{"formula": "NaIrTl₂H₆ (111)", "sg": "Fm3̄m, No. 225", "xc": "ML-DFT (r2SCAN)", "ionization potential [eV]": 4.3}
{"formula": "amorphous Ga0.9Ta0.1O1.6 on GaN", "xc": "ML-r2SCAN with hybrid band edges", "remark": "a learned potential made the glass; this method failed a lab check", "electron barrier height [eV]": 0.7}